Approximate values from a learned model for real and hypothetical materials (not calculations)

Within ML-r²SCAN+rVV10 with HSE06 band edges, P63/mmc TaS2(0001) on F-43m CdS(111)A (remark: this method failed a lab check) is found to have a barrier height ΦBn of 1.69 eV.
rhombohedral NiCl2(0001) with a B1 NdSb(100) overlayer was studied in ML-r²SCAN+rVV10 with HSE06 band edges (remark: this method failed a lab check; 4f levels left out), where its barrier height ΦBn equals 0.95 eV.
Within ML-r²SCAN+rVV10 with HSE06 band edges, zinc-blende AgI(110) with an orthorhombic ZrPtGe(001) overlayer, coincidence cell 2 (remark: this method failed a lab check) is found to have a barrier height ΦBn of 0.72 eV.
cubic KBr(110) with a rhombohedral Sb(0001) overlayer was studied in ML-r²SCAN+rVV10 with HSE06 band edges (remark: this method failed a lab check), where its barrier height ΦBn equals 2.99 eV.
orthorhombic GeSe(100) with a tetragonal MoSi2(101) overlayer was studied in ML-r²SCAN+rVV10 with HSE06 band edges (remark: this method failed a lab check), where its barrier height ΦBn equals 0.58 eV.
Within ML-r²SCAN+rVV10 with HSE06 band edges, trigonal HfS2(0001) with a hexagonal NbN(10-10) overlayer (remark: this method failed a lab check) is found to have a barrier height ΦBn of 0.76 eV.
Within ML-r²SCAN+rVV10 with HSE06 band edges, rhombohedral Al2O3(01-12) with a cubic SrMg(110) overlayer (remark: this method failed a lab check) is found to have a barrier height ΦBn of 2.96 eV.
Within ML-r²SCAN+rVV10 with HSE06 band edges, Fm-3m Al(111) on Pnma SrHfO3(001), fit 3 (remark: this method failed a lab check) is found to have a barrier height ΦBn of 1.23 eV.
tetragonal CdAs2(110) with a B2 TbZn(100) overlayer was studied in ML-r²SCAN+rVV10 with HSE06 band edges (remark: this method failed a lab check; 4f levels left out), where its barrier height ΦBn equals 0.04 eV.
trigonal B2O3(01-11) with a cubic SrTl(100) overlayer was studied in ML-r²SCAN+rVV10 with HSE06 band edges (remark: this method failed a lab check), where its barrier height ΦBn equals 2.07 eV.
Within ML-r²SCAN+rVV10 with HSE06 band edges, hexagonal CdS(10-10) with an orthorhombic BaPd(010) overlayer (remark: this method failed a lab check) is found to have a barrier height ΦBn of 0.01 eV.
Within ML-r²SCAN+rVV10 with HSE06 band edges, rhombohedral RbTmO2(0001) with a C49 ZrSi2(010) overlayer (remark: this method failed a lab check; 4f levels left out) is found to have a barrier height ΦBn of 4.44 eV.
bixbyite Dy2O3(110) with a cubic ThN(111) overlayer was studied in ML-r²SCAN+rVV10 with HSE06 band edges (remark: this method failed a lab check; 4f levels left out), where its barrier height ΦBn equals 1.00 eV.
trigonal MgO2H2(0001) with a face-centered cubic Pd(100) overlayer was studied in ML-r²SCAN+rVV10 with HSE06 band edges (remark: this method failed a lab check), where its barrier height ΦBn equals 4.68 eV.
Within ML-r²SCAN+rVV10 with HSE06 band edges, P63/mmc Nb2GaC(0001) on P-3m1 BaMg2Sb2(0001) (remark: this method failed a lab check) is found to have a barrier height ΦBn of 0.06 eV.
Cmcm TiSi2(010) on R-3m Ba3Nb2O8(01-12) was studied in ML-r²SCAN+rVV10 with HSE06 band edges (remark: this method failed a lab check), where its barrier height ΦBn equals 1.58 eV.
TiO2(112) (I41/amd) with a MgCu2-type ZrW2(100) overlayer was studied in ML-r²SCAN+rVV10 with HSE06 band edges (remark: this method failed a lab check), where its barrier height ΦBn equals 0.20 eV.
Within ML-r²SCAN+rVV10 with HSE06 band edges, orthorhombic Ag2O3(010) with a face-centered cubic Au(111) overlayer (remark: this method failed a lab check) is found to have a barrier height ΦBn of 0.48 eV.
Within ML-r²SCAN+rVV10 with HSE06 band edges, Fm-3m Pt(111) on Pmc21 AlInN2(100) [wurtzite (11-20)] (remark: this method failed a lab check) is found to have a barrier height ΦBn of 0.99 eV.
Within ML-r²SCAN+rVV10 with HSE06 band edges, Fm-3m Al(100) on Pmc21 InGaN2(010) [wurtzite (10-10)] (remark: this method failed a lab check) is found to have a barrier height ΦBn of -0.15 eV.
Fm-3m CoSi2(110) on Pnma YAgS2(100) was studied in ML-r²SCAN+rVV10 with HSE06 band edges (remark: this method failed a lab check), where its barrier height ΦBn equals 1.02 eV.
rhombohedral AlF3(01-12) with a face-centered cubic Al(110) overlayer was studied in ML-r²SCAN+rVV10 with HSE06 band edges (remark: this method failed a lab check), where its barrier height ΦBn equals 2.03 eV.
hexagonal K3Sb(0001) with a cubic Co2MnSi(111) overlayer was studied in ML-r²SCAN+rVV10 with HSE06 band edges (remark: this method failed a lab check), where its barrier height ΦBn equals -0.36 eV.
rhombohedral LaCuO2(01-12) with a hexagonal Zr3Al3C5(0001) overlayer was studied in ML-r²SCAN+rVV10 with HSE06 band edges (remark: this method failed a lab check), where its barrier height ΦBn equals 0.99 eV.
cubic PbTe(111) with a face-centered cubic Rh(110) overlayer was studied in ML-r²SCAN+rVV10 with HSE06 band edges (remark: this method failed a lab check), where its barrier height ΦBn equals -0.23 eV.
Fm-3m TiN(100) on Cmcm SnSe(010) was studied in ML-r²SCAN+rVV10 with HSE06 band edges (remark: this method failed a lab check), where its barrier height ΦBn equals -0.33 eV.
rhombohedral KPrO2(10-14) with a tetragonal CoPt(001) overlayer was studied in ML-r²SCAN+rVV10 with HSE06 band edges (remark: this method failed a lab check; 4f levels left out), where its barrier height ΦBn equals 1.98 eV.
Within ML-r²SCAN+rVV10 with HSE06 band edges, cubic C(110) with a face-centered cubic Rh(110) overlayer, coincidence cell 4 (remark: this method failed a lab check) is found to have a barrier height ΦBn of 4.23 eV.
orthorhombic AlGaN2(100) [wurtzite (11-20)] with a tetragonal YSi2(101) overlayer was studied in ML-r²SCAN+rVV10 with HSE06 band edges (remark: this method failed a lab check), where its barrier height ΦBn equals 1.66 eV.
Within ML-r²SCAN+rVV10 with HSE06 band edges, hexagonal ZnO(0001)A with a rhombohedral Zr3O(0001) overlayer (remark: this method failed a lab check) is found to have a barrier height ΦBn of 0.11 eV.
Within ML-r²SCAN+rVV10 with HSE06 band edges, tetragonal Zr3GeO8(001) with a cubic Ir(110) overlayer (remark: this method failed a lab check) is found to have a barrier height ΦBn of 2.07 eV.
Cmcm NbB(001) on P42/m PdS(110) was studied in ML-r²SCAN+rVV10 with HSE06 band edges (remark: this method failed a lab check), where its barrier height ΦBn equals -0.07 eV.